These calculated values have been blurred a little, so none is exact

The 1NN complex of Sr occupying one Hf site with N on the O sublattice in polar orthorhombic HfO2 was studied in approximate HSE06 (remark: the host may rearrange around N_O–Sr_Hf(+3)), where its position of the +3/+2 level above the VBM equals 1.52 eV.